# Output of a DFT surrogate (not simulated directly)

According to ML-HSE, La_As in BAsO4 in P3121 (remark: further charges may be stable) has an acceptor ionization energy (0/-) of 2.54 eV.